* amorphous La43Ta35Ti22 oxide: ML-r2SCAN with HSE06's shift (remark: a learned potential made the glass; this method failed a lab check) predicted Tauc-plot optical bandgap 4.7 eV
* Sm2O2Se(01-11) (P-3m1)/Cu2ZnSnS4(001) (I-4): ML-r2SCAN+rVV10 with HSE06 band edges (remark: 4f levels left out) valence band step from Cu2ZnSnS4 to Sm2O2Se -0.4 eV
* PbCdCa4RaO7 (P2/m): ML-vdW-DF-cx predicted band gap Eg 1.9 eV
* glassy Ta0.96Ti0.04O1.993N0.324: ML-DFT (r2SCAN) (remark: a learned potential made the glass) predicted band gap (tail states included) 2.8 eV
* glassy La0.8Zn0.16Sc0.04O0.528N0.595: ML-r2SCAN+rVV10 (remark: a learned potential made the glass) E-modulus 69 GPa
* AlNi8As2(150) slab (Immm): ML-DFT (r2SCAN) workfunction 4.7 eV
* interface between Nb(110) and X2 oxyorthosilicate-type Y2SiO5(−111): ML-r2SCAN+rVV10 with HSE06 band edges n-SBH 2.2 eV
* CsKHgGeTe4 (C2/c): ML-r2SCAN+rVV10 predicted band gap Eg 0.8 eV
* amorphous Si41Hf32Co27 oxynitride with 14% N: ML-r2SCAN with HSE06's shift (remark: a learned potential made the glass; this method failed a lab check) predicted Tauc-plot optical bandgap 4.3 eV
* Cmc21 Rb2S3(110) on P63/mmc ScGaO3(10-10): ML-r2SCAN+rVV10 with HSE06 band edges valence band step from ScGaO3 to Rb2S3 2.0 eV
* amorphous Al0.8Si0.2O1.6 on AlGaAs2: ML-r2SCAN with hybrid band edges (remark: a learned potential made the glass; this method failed a lab check) conduction band step from AlGaAs2 to Al0.8Si0.2O1.6 1.7 eV
* CaPtO3(011) (Cmcm) with a Li(100) (Im-3m) overlayer: ML-r2SCAN+rVV10 (remark: this method failed a lab check) ideal work of separation (W_sep) 4.0 J/m²